ML-r2SCAN gives the v$_{\mathrm{K}}^{0}$ defect in KTaP$_2$S$_6$(P$_2$S$_7$) (#19) (potassium-rich environment) a formation enthalpy of 4.49 eV.
ML-r2SCAN predicts that Ru2Sn3 (I-42m) has a predicted band gap E$_g$ of 0.09 eV.
ML-r2SCAN gives a-Mo–Ge (42 at.% Mo and 58 at.% Ge) (remark: a learned potential made the glass; the modulus is about 15% above a fully relaxed glass's) a Young's modulus of 117 GPa.
ML-r2SCAN predicts that amorphous Fe60P14B17Si9 (remark: a learned potential made the glass; the modulus is about 15% above a fully relaxed glass's) has a Young's modulus of 173 GPa.
ML-r2SCAN+rVV10 predicts that KLaO$_2$ (0001) on Sb$_2$S$_3$ (100), fit 2 (remark: this method failed a lab check) has a work of interfacial separation of 0.25 J/m2.
ML-r2SCAN+rVV10 gives amorphous Fe60Al33Hf7 oxide (remark: a learned potential made the glass) a Young's modulus of 123 GPa.
ML-r2SCAN gives SrZnGa$_2$S$_5$ (#4) a r2SCAN electronic dielectric constant of 5.11.
ML-r2SCAN gives the (10-14) surface of Ni3Co2O6 (R-3c) an E$_{surf}$ of 1.63 J/m2.